Estimates, from a fitted model

# ML-estimated elastic stiffness constant C44 [GPa]; ML-estimated shear modulus G [GPa]
Cs0.27CaAg0.73F3: 21 25.9
BeSe0.05S0.95: 80 65
LiTl3PbBr6: 7.5 7.3
N5S3: 4.8 5.9
La1.9Nd0.1C2.946: 35 43.3
Mn0.6Al0.4Si: 110 105
BaKF3 (Pm-3m): 15 19.5
B2W3O9: 61 82
Nb0.83Mo0.17: 29 42.9
LiLaEuH2O2: 44 43.8
ReSn2: 49 60
Mg0.98Sr0.02O2H2: 22 36.7
YH: 38 40.3
NaLaO2: 39 43.3
Zr0.92Ce0.08O2: 70 80
CoAu3 (Pm-3m): 55 36.3